## Ca/4H-SiC(0001̄) stack
ML-r2SCAN with HSE06 band edges results
remark: this method failed a lab check
n-SBH: 2.58 eV

## ZrCu₅/Si(001) stack
ML-r2SCAN with HSE06 band edges results
remark: this method failed a lab check
n-SBH: 0.25 eV

## RhO₂/Si(001) stack, with F segregation
ML-r2SCAN with HSE06 band edges results
remark: this method failed a lab check
n-SBH: 0.63 eV

## VNi₂/ZnO(0001) stack
ML-r2SCAN with HSE06 band edges results
remark: this method failed a lab check
n-SBH: -0.75 eV

## ScNi/Si(001) stack
ML-r2SCAN with HSE06 band edges results
remark: this method failed a lab check
n-SBH: 0.17 eV

## Nb6C5 on α-Ga2O3(0001)
ML-r2SCAN with HSE06 band edges results
remark: this method failed a lab check
n-SBH: 0.42 eV

## LaH₂/4H-SiC(0001̄) stack
ML-r2SCAN with HSE06 band edges results
remark: this method failed a lab check
n-SBH: 2.16 eV

## VFe/β-Ga₂O₃(2̄01) stack
ML-r2SCAN with HSE06 band edges results
remark: this method failed a lab check
n-SBH: -0.22 eV

## ScCu₂Ga/BP(001) stack
ML-r2SCAN with HSE06 band edges results
remark: this method failed a lab check
n-SBH: 0.82 eV

## PtSn on N-terminated diamond(001)
ML-r2SCAN with HSE06 band edges results
remark: this method failed a lab check
n-SBH: 3.32 eV

## NiSi/Ge(111) stack
ML-r2SCAN with HSE06 band edges results
remark: this method failed a lab check
n-SBH: 0.62 eV

## La₃Se₄/4H-SiC(0001) stack
ML-r2SCAN with HSE06 band edges results
remark: this method failed a lab check
n-SBH: 0.68 eV

## ScAg/InAs(001) stack
ML-r2SCAN with HSE06 band edges results
remark: this method failed a lab check
n-SBH: -0.62 eV

## ZrRuSi/β-Ga₂O₃(100) stack
ML-r2SCAN with HSE06 band edges results
remark: this method failed a lab check
n-SBH: 0.20 eV

## Au₃In/GaAs(110) stack
ML-r2SCAN with HSE06 band edges results
remark: this method failed a lab check
n-SBH: 0.87 eV

## Ni₂In/6H-SiC(0001̄) stack
ML-r2SCAN with HSE06 band edges results
remark: this method failed a lab check
n-SBH: 1.16 eV

## GdB₆/4H-SiC(0001̄) stack
ML-r2SCAN with HSE06 band edges results
remark: this method failed a lab check; 4f levels left out
n-SBH: 2.76 eV

## Zr2Ag on Ge(110)
ML-r2SCAN with HSE06 band edges results
remark: this method failed a lab check
n-SBH: 0.57 eV

## Zr5Pb3 on Ga2AsP(110)
ML-r2SCAN with HSE06 band edges results
remark: this method failed a lab check
n-SBH: 0.94 eV

## Zr2Ga on AlGaAs2(001)
ML-r2SCAN with HSE06 band edges results
remark: this method failed a lab check
n-SBH: 0.77 eV

## TiPt3 on ZnO(10-10)
ML-r2SCAN with HSE06 band edges results
remark: this method failed a lab check
n-SBH: -0.08 eV

## PdCu/O-terminated diamond(111) stack
ML-r2SCAN with HSE06 band edges results
remark: this method failed a lab check
n-SBH: 3.78 eV

## ScCo/Si(110) stack, with Y segregation
ML-r2SCAN with HSE06 band edges results
remark: this method failed a lab check
n-SBH: 0.25 eV

## NbAl₃/GaAs(001) stack
ML-r2SCAN with HSE06 band edges results
remark: this method failed a lab check
n-SBH: 0.43 eV